Rough figures, taken from calculations and perturbed at random.

Next is the (Li_Mg + Li_Mg) complex in magnesium oxide (#225), where approximate PBE0 puts the trap level E_t − E_v (1-/2-) at about 1.1 eV.
At the approximate r²SCAN+rVV10 with HSE06 band edges level, the VBO (film − the substrate) for TmOI(001) on top of Ba2BiSbO6(01-12) (remark: 4f levels left out) is about -2.0 eV.
In the approximate r2SCAN meta-GGA description of the (Sb_Si + Ga_Si) complex in diamond cubic silicon, the lowest obtained energy ΔE_min at 3.85 Å defect spacing and charge 0, measured from the closest-pair configuration is about 0.60 eV.
As for the (Sn_Si + Hf_Si) complex in α-quartz silica, the E_b (positive if bound) for E_F at the VBM with approximate HSE06 hybrid DFT comes out at 0.2 eV.
[approximate HSE06 hybrid DFT] The E_b (positive if bound) for neutral defects for Si on Al's site next to Ti on Al's site in wurtzite AlN (P63mc) is 1.51 eV.
Density functional theory with approximate r²SCAN+rVV10 with HSE06 band edges puts the VBO (bottom layer − the top layer) for MoS2/PbI2 bilayer (remark: this method failed a lab check: barrier for holes) at -0.5 eV.
Note on Ag on Zn's site next to a vacancy of Zn in zinc-blende ZnS (F-43m) (remark: Ag_Zn–v_Zn can rearrange into a lower defect): trap level E_t − E_v (1-/2-) with approximate HSE06 hybrid DFT is 1.14 eV.
Applied to the (N_O + F_O) complex in monoclinic hafnia (#14) (remark: F_O–N_O(+6) may not be converged), approximate PBE0 gives the trap level E_t − E_v (6+/5+) as 0.47 eV.
[approximate HSE06 hybrid DFT] The E_b (positive if bound) for neutral defects for the (Mg_Si + C_Si) complex in low quartz (silica) (remark: C_Si–Mg_Si can rearrange into a lower defect; the host may rearrange around Mg_Si(0)) is about 1.2 eV.
Property: E_b (positive if bound) for neutral defects; system: the C self-interstitial next to a substitutional vanadium impurity at the Si site in 4H-silicon carbide; approximate HSE06 hybrid DFT value: about 2.0 eV.
The approximate r²SCAN+rVV10 with HSE06 band edges prediction for the barrier height Φ_Bn of the Mo(110)/ScPO4(100) interface is 1.8 eV.
The table lists the approximate PBE0 trap level E_t − E_v (2-/4-) for C on O's site next to a vacancy of O in HfO2 (Pca21) as 5.68 eV.
The value we adopt for the approximate HSE06 with spin–orbit coupling VBO (first layer − the second layer) of AlAs0.25Sb0.75/InAs0.9375Sb0.0625, coherently strained to (110)-oriented InAs is about -0.17 eV.
